Estimated by a model fitted to DFT

Calculations on I4/m Zr5Te4(110) on Fm-3m Li3Sb(110) with ML-predicted r2SCAN+rVV10 (remark: this method failed a lab check: work of separation) yield a work of separation of 0.69 J/m².

Calculations on MoSi2(101) on top of Sr(0001) with ML-predicted r2SCAN+rVV10 yield a work of separation of 2.14 J/m².

Calculations on Pm-3m TbHg(110) on P21/c Mg3P2O8(011) with ML-predicted r2SCAN+rVV10 (remark: this method failed a lab check: work of separation) yield a work of separation of 1.06 J/m².

Calculations on P63/m Ba4Ta2O9(0001) on P63/mmc K3Bi(10-10) with ML-predicted r2SCAN+rVV10 yield a work of separation of 0.79 J/m².

With ML-predicted r2SCAN+rVV10, we obtain for CuZn(110) on RuO2(100) (rutile structure) (remark: this method has passed no lab check, and failed one on pairs that react) a work of separation of 1.93 J/m².

Calculations on NbPd3(001) on top of Zr5Al3C(10-10) with ML-predicted r2SCAN+rVV10 yield a work of separation of 4.41 J/m².

With ML-predicted r2SCAN+rVV10, we obtain for ZrB12(110) on top of Cu2SnTe3(010) a work of separation of 1.55 J/m².

With ML-predicted r2SCAN+rVV10, we obtain for Cmcm HfSi2(010) on P4/nmm NdSF(001) (remark: this method failed a lab check: work of separation) a work of separation of 1.75 J/m².

Calculations on P63/mmc BaAgP(0001) on C2/c MgGeO3(110) with ML-predicted r2SCAN+rVV10 yield a work of separation of 0.61 J/m².

With ML-predicted r2SCAN+rVV10, we obtain for P63/mmc Ti(0001) on Fm-3m BaTe(100) (remark: this method failed a lab check: work of separation) a work of separation of 1.23 J/m².

Calculations on Pb(111) on top of LaPb3(111) with ML-predicted r2SCAN+rVV10 yield a work of separation of 1.14 J/m².

With ML-predicted r2SCAN+rVV10, we obtain for I4/m Ta4N5(100) on P-4m2 InGaAs2(100) [zincblende (110)] (remark: this method failed a lab check: work of separation) a work of separation of 1.37 J/m².

Calculations on InTe(100) on top of HfGe2(010) with ML-predicted r2SCAN+rVV10 yield a work of separation of 1.1 J/m².

Calculations on MnAl(001) on top of KBr(100) with ML-predicted r2SCAN+rVV10 (remark: this method failed a lab check: work of separation) yield a work of separation of 0.37 J/m².

Calculations on TiRu(111) on top of Si(110) with ML-predicted r2SCAN+rVV10 (remark: this method failed a lab check: work of separation) yield a work of separation of 4.47 J/m².

Calculations on ZrC(100) on top of NbRh3(100) with ML-predicted r2SCAN+rVV10 yield a work of separation of 3.48 J/m².

Calculations on P-6m2 WC(10-10) on Pnnm CuSe2(010) with ML-predicted r2SCAN+rVV10 yield a work of separation of 1.4 J/m².

Calculations on Rh(001)/MoC(10−10) with ML-predicted r2SCAN+rVV10 (remark: this method has passed no lab check, and failed one on pairs that react) yield a work of separation of 5.35 J/m².

With ML-predicted r2SCAN+rVV10, we obtain for Fm-3m Ag(100) on Fd-3m MgRh2O4(100) (remark: this method failed a lab check: work of separation) a work of separation of 1.57 J/m².

Calculations on TaN(10-11) (P-62m) on top of Ta2GaC(0001) with ML-predicted r2SCAN+rVV10 yield a work of separation of 4.47 J/m².

With ML-predicted r2SCAN+rVV10, we obtain for P42/nmc HgI2(001) on 4H SiC(0001)A a work of separation of 1.08 J/m².

With ML-predicted r2SCAN+rVV10, we obtain for I4/mcm Hf2Ge(112) on I4/mcm V5Si3(101) a work of separation of 4.28 J/m².

Calculations on Ir2Si(001) on top of Ni3Sn4(001) with ML-predicted r2SCAN+rVV10 yield a work of separation of 2.83 J/m².

With ML-predicted r2SCAN+rVV10, we obtain for Pd7Se4(010) on top of TaSb2(001) a work of separation of 2.97 J/m².